Compound, Symmetry, Method, Remark, Result
(11-3)-oriented Rh3GaO6 surface, #10, ML-RPBE, -, adsorption energy of OOH calculated with the RPBE functional 3.38 eV
InAuS2, #72, ML-r²SCAN+rVV10, -, modulus of elasticity in shear 12.7 GPa
InGaAs2(100) (P-4m2) [zincblende (110)] grown on CuInS2(101) (I-42d), -, ML-r²SCAN+rVV10 with HSE06 band edges, -, valence band lineup (film measured from the substrate) 0.44 eV
MoW3V2, #156, ML-r²SCAN, -, unscreened plasma frequency 6.29 eV
Ru(0001)–1L arsenene interface, -, ML-r²SCAN+rVV10, -, unrelaxed work of separation W_sep 2.04 J/m²
Ga2Ca3As4, #15, ML-r²SCAN+rVV10, -, hole effective mass 0.268 m0
LaPd3 on AlGaSb2(001), -, ML-r²SCAN, -, interfacial energy -0.17 J/m²
a-As0.24Sb0.49Te0.21S0.06, -, ML-r²SCAN with HSE06's shift, a learned potential made the glass; this method failed a lab check, estimated band gap energy by the Tauc method 0.35 eV
WMoSr6O12, #156, ML-HSE06, -, estimated band gap 3.78 eV
amorphous SiO2/HfO2 with an oxide layer of 50% Lu and 50% Th, -, ML-r²SCAN, a learned potential made the glass; this method failed a lab check; the HfO2 is largely crystalline, ΔV_T -0.285 V
Ru(10-11) (P63/mmc) on a LaLuO3(111) (Pnma) substrate, -, ML-r²SCAN+rVV10 with HSE06 band edges, this method failed a lab check, Φ_Bn 3.41 eV
Rh2Si on 4H-SiC(000-1), -, ML-r²SCAN with HSE06 band edges, this method failed a lab check, Φ_Bn 1.16 eV